Estimates for ideal, clean interfaces

| crystal | theory | remark | ideal work of separation (W_sep) [J m-2] |
|---|---|---|---|
| Co2MnGe(100) (Fm-3m) on an YIr2(100) (Fd-3m) substrate | ML-estimated r²SCAN+rVV10 | - | 4.02 |
| KHoS2(10-14) (R-3m) on a KCl(110) (Fm-3m) substrate | ML-estimated r²SCAN+rVV10 | - | 0.43 |
| SmRh(111) (Pm-3m) on a LiI(110) (Fm-3m) substrate | ML-estimated r²SCAN+rVV10 | this method failed a lab check: work of separation | 0.78 |
| ScPt3(100) (Pm-3m) on a NiGe(001) (Pnma) substrate | ML-estimated r²SCAN+rVV10 | - | 3.33 |